## CaGa<sub>2</sub>GeO<sub>6</sub> (space group C2/c)
ML-r2SCAN shifted to the HSE06 gap results
static refractive index n(0): 1.8

## CsZn3Br6Cl (space group Pnma)
ML-r2SCAN+rVV10 results
highest long-wavelength LO phonon frequency ω<sub>LO</sub>: 306 1/cm